| crystal | theory | free energy of grain boundary segregation [eV] |
|---|---|---|
| Zr solute in Al at 500 K | ML-r²SCAN | -0.5 |